{"compound": "(SiO2)0.698(La2O3)0.163(TiO2)0.14 glass", "method": "ML-hybrid DFT (HSE06)", "remark": "a learned potential made the glass", "predicted E_gap (incl. tail states) [eV]": 4.92}
{"compound": "(SiO2)0.667(Y2O3)0.173(Ta2O5)0.16 glass", "method": "ML-hybrid DFT (HSE06)", "remark": "a learned potential made the glass", "predicted E_gap (incl. tail states) [eV]": 5.22}
{"compound": "(SiO2)0.75(Al2O3)0.19(SrO)0.06 glass", "method": "ML-hybrid DFT (HSE06)", "remark": "a learned potential made the glass", "predicted E_gap (incl. tail states) [eV]": 5.75}
{"compound": "Al0.64Si0.36O1.14N0.36 glass", "method": "ML-DFT (r2SCAN)", "remark": "a learned potential made the glass", "predicted E_gap (incl. tail states) [eV]": 3.47}
{"compound": "amorphous Si70Ca30 oxide", "method": "ML-hybrid DFT (HSE06)", "remark": "a learned potential made the glass", "predicted E_gap (incl. tail states) [eV]": 5.53}
{"compound": "amorphous As32Ge10Si8Se50", "method": "ML-hybrid DFT (HSE06)", "remark": "a learned potential made the glass", "predicted band gap Eg excluding band-tail states [eV]": 2.18}
{"compound": "Ga15Si14Se51S20 glass (at.%)", "method": "ML-hybrid DFT (HSE06)", "remark": "a learned potential made the glass", "predicted band gap Eg excluding band-tail states [eV]": 2.39}
{"compound": "amorphous Al72Si20Mg8 oxide", "method": "ML-DFT (r2SCAN)", "remark": "a learned potential made the glass", "predicted E_gap (incl. tail states) [eV]": 4.20}